Ge–Al0.25Ga0.75As0.375P0.625 heterointerface on a (110) Si substrate
functional: ML-HSE06 with spin–orbit coupling
remark: this method failed a lab check
valence band offset E_v(Ge) − E_v(Al0.25Ga0.75As0.375P0.625): 1.2 eV